Estimated by a model fitted to DFT

formula & functional & remark & work of separation [J/m²] \\
\hline
Ga(010) on TiSi2(010) (C49 structure) & estimated r2SCAN+rVV10 & this method has passed no lab check, and failed one on pairs that react & 2.16 \\
Tm(0001) [P63/mmc] on a Ti2N(111) [P42/mnm] substrate & estimated r2SCAN+rVV10 & - & 3.27 \\
I4/mcm Ta2Ni(101) on P63/mmc Zn(0001) & estimated r2SCAN+rVV10 & - & 3.49 \\
Ca4Bi2O(001) [I4/mmm] on a K2S3(010) [Cmc21] substrate & estimated r2SCAN+rVV10 & - & 0.5 \\
Fm-3m YSe(100) on Fm-3m LaMg3(100) & estimated r2SCAN+rVV10 & - & 1.09 \\
rock salt-type LiCl(110) covered by Sn(100) & estimated r2SCAN+rVV10 & this method failed a lab check: a work of adhesion's change between two substrates & 0.3 \\
HfSi2(010) [Cmcm] on an Er2O2Se(01-11) [P-3m1] substrate & estimated r2SCAN+rVV10 & this method failed a lab check: work of separation & 1.82 \\
HoTe(100) [Fm-3m] on a BaAg5(10-10) [P6/mmm] substrate & estimated r2SCAN+rVV10 & - & 1.21 \\
VIr3(110) [Pm-3m] on a Cu2SnS3(010) [Cc] substrate & estimated r2SCAN+rVV10 & this method failed a lab check: work of separation & 3.29 \\
rock salt-type CaO(110) covered by Ce(111) & estimated r2SCAN+rVV10 & this method failed a lab check: a work of adhesion's change between two substrates & 1.8 \\
Nd(0001) [P63/mmc] on a Hf5Si3(0001) [P63/mcm] substrate & estimated r2SCAN+rVV10 & - & 2.68 \\
Ta(110) [Im-3m] on a La2O2Te(103) [I4/mmm] substrate & estimated r2SCAN+rVV10 & this method failed a lab check: work of separation & 1.68 \\
CaO2(001) [I4/mmm] on a Si2N2O(010) [Cmc21] substrate & estimated r2SCAN+rVV10 & - & 2.18 \\
Fe3O4(100) [Fd-3m] on a HoAs(100) [Fm-3m] substrate & estimated r2SCAN+rVV10 & - & 1.98 \\
Fm-3m LaBi(100) on P21/m TiS3(101) & estimated r2SCAN+rVV10 & this method failed a lab check: work of separation & 0.7 \\
NbAs(001) [I41md] on a HfMo2(100) [Fd-3m] substrate & estimated r2SCAN+rVV10 & - & 5.01 \\
Ti-terminated 211 MAX-type Ti2SnC(0001) covered by Zn(0001) & estimated r2SCAN+rVV10 & this method has passed no lab check, and failed one on pairs that react & 3.3 \\
ζ-Fe2N-type Mo2C(111) covered by Sr(001) & estimated r2SCAN+rVV10 & this method has passed no lab check, and failed one on pairs that react & 1.92 \\
Fm-3m NdTe(100) on P-6m2 MoP(10-10) & estimated r2SCAN+rVV10 & - & 1.95 \\
P-6m2 ZrTe(11-20) on R-3m Bi4Se3(0001) & estimated r2SCAN+rVV10 & - & 1.31 \\
R-3m Y2C(0001) on I4/mmm La2BiO2(101) & estimated r2SCAN+rVV10 & - & 1.83 \\
Cu2CdSnTe4(001) [I-42m] on a MoTe2(0001) [P63/mmc] substrate & estimated r2SCAN+rVV10 & - & 0.3 \\
Pd20Te7(11-20) [R-3] on a PtIn2(110) [Fm-3m] substrate & estimated r2SCAN+rVV10 & - & 2.08 \\
NbAs(101) [I41md] on a HfO2(101) [P42/nmc] substrate & estimated r2SCAN+rVV10 & this method failed a lab check: work of separation & 1.53 \\
F-43m GaP(110) on I4/mmm Ba2ZrS4(001) & estimated r2SCAN+rVV10 & - & 0.48 \\
ScAlO3(110) [Pnma] on a Ca2Si(100) [Pnma] substrate & estimated r2SCAN+rVV10 & - & 1.63 \\
TiW(110) [Fd-3m] [bcc (110)] on a LaCd(110) [Pm-3m] substrate & estimated r2SCAN+rVV10 & - & 2.64 \\
HgIn(01-12) [R-3m] on an Ag2O(100) [Pn-3m] substrate & estimated r2SCAN+rVV10 & this method failed a lab check: work of separation & 1.94 \\
Cu(110) [Fm-3m] on a ZrO2(100) [P42/nmc] substrate & estimated r2SCAN+rVV10 & this method failed a lab check: work of separation & 1.85 \\
Fm-3m Fe3Al(100) on C2/m Gd3BiO3(100) & estimated r2SCAN+rVV10 & this method failed a lab check: work of separation & 2.55 \\
P63/mmc CuS(0001) on Pnma TiSi(001) & estimated r2SCAN+rVV10 & - & 2.38 \\
Lu2WO6(101) [P2/c] on a Cu3VS4(110) [P-43m] substrate & estimated r2SCAN+rVV10 & - & 0.96 \\